Estimates, from a fitted model

Table. ML-estimated band-gap energy [electronvolts].
Na₂HfGe₆O₁₅ 4.9
Cu₀.₆₃₅Ga₀.₆₂Ge₀.₃₇₅S₀.₆Se₁.₄ 1.8
H₉C₂₂Se₀.₄S₁.₆ 2.0
EuTl₂GeSe₄ 1.6
Zn₀.₆₉Ni₀.₃₁BF₅ 6.0
Cd₃S₂₂C₉ 3.4
In₀.₂₈Ga₀.₇₂N 2.4
KCdI₃Cl₄ 2.6